{"compound": "La2Pd4InSn", "space_group": "P-3m1", "method": "ML-DFT (r2SCAN)", "plasma frequency [eV]": 4.77}
{"compound": "GdZnNiAg", "space_group": "P21", "method": "ML-DFT (r2SCAN)", "plasma frequency [eV]": 3.36}
{"compound": "Zr2Ti2Al2O11", "space_group": "P-62m", "method": "ML-DFT (r2SCAN)", "formation energy [eV/atom]": -3.36}
{"compound": "a-In19.6Sn15.5Ga1.8O63.1", "method": "ML-DFT (r2SCAN)", "remark": "a learned potential made the glass", "static dielectric constant": 15.4}
{"compound": "Na2LaBiTe2Se2", "space_group": "C2/c", "method": "ML-r2SCAN+rVV10, without spin-orbit coupling, over all directions", "mean electron effective mass [m_e]": 0.39}
{"compound": "Be5Au on InAlP2(001)", "method": "ML-DFT (r2SCAN)", "interface energy [J/m²]": 0.74}
{"compound": "amorphous Co55Fe29B7Ca9", "method": "ML-DFT (r2SCAN)", "remark": "a learned potential made the glass", "formation energy [eV/atom]": 0.08}
{"compound": "crystalline Zr3ScN4–amorphous ZrO2 interface", "method": "ML-DFT (r2SCAN)", "remark": "a learned potential made the glass", "unrelaxed work of separation [J/m²]": 2.49}
{"compound": "Sc3InCl", "space_group": "Pnma", "system": "(001) surface", "method": "ML-r2SCAN+rVV10", "work function [eV]": 3.09}
{"compound": "In0.25Al0.75As0.125P0.875/AlP, (110) orientation, at the in-plane lattice constant of In0.018Ga0.982As", "method": "ML-HSE06+SOC", "remark": "this method failed a lab check", "electron barrier from the first layer into the second [eV]": -0.21}
{"compound": "Cs2Bi2NpS6", "space_group": "C2/m", "method": "ML-r2SCAN+rVV10", "hole mass [m_e]": 3.15}
{"compound": "Ca4Ti10P4N2O31", "space_group": "R-3m", "system": "at 300 K", "method": "ML-DFT (r2SCAN)", "isotopically pure lattice thermal conductivity [W/(m K)]": 2.95}
{"compound": "MoSe2", "space_group": "R3m", "system": "At_Se defect", "method": "ML-hybrid DFT (HSE06)", "remark": "further charges may be stable", "transition level above valence band (+1/0) [eV]": 1.11}
{"compound": "InBS3", "space_group": "P-1", "method": "ML-hybrid DFT (HSE06)", "predicted band gap [eV]": 2.62}
{"compound": "Na4Sn3Se8", "space_group": "P4132", "system": "(100)-oriented surface", "method": "ML-r2SCAN+rVV10", "ionization energy [eV]": 5.54}
{"compound": "amorphous Ga50Mg35Zr15 oxide", "method": "ML-r2SCAN+rVV10", "remark": "a learned potential made the glass", "formation energy [eV/atom]": -2.58}